At the ML-r2SCAN meta-GGA level, the Cu–Zn antisite pair in Cu3Ga5Zn10Mg2S20 (P-1) (charge: 0) shows an energy to exchange two nearby atoms of -0.06 eV. According to ML-r²SCAN+rVV10, S and V on each other's sites in CuCrVS4 (Imma) (charge: 0) has an energy to exchange two nearby atoms of 3.73 eV. At the ML-r2SCAN meta-GGA level, the Na–As antisite pair in GaNaK2As2 (Ibam) (charge: 0) shows an energy to exchange two nearby atoms of 2.38 eV. At the ML-r2SCAN meta-GGA level, the Zr–Sr antisite pair in ZrSrSe3 (Pnma) (charge: 0) shows an energy to exchange two nearby atoms of 2.20 eV. According to ML-r2SCAN meta-GGA, the Ga–Zn antisite pair in GaZn2PN4 (Pmn21) (charge: 0) has an energy to exchange two nearby atoms of 0.27 eV. According to ML-r2SCAN meta-GGA, Hf and Cu on each other's sites in Hf5Cu3 (P63/mcm) (charge: 0) has an energy to exchange two nearby atoms of 1.60 eV. According to ML-r²SCAN+U, Re and Mo on each other's sites in Mo2Re2O13 (Cmc21) (charge: 0) has an energy to exchange two nearby atoms of 1.04 eV. According to ML-r2SCAN meta-GGA, the Cu–Zn antisite pair in ZnCu6O8 (Fm-3m) (charge: 0) has an energy to exchange two nearby atoms of 1.34 eV.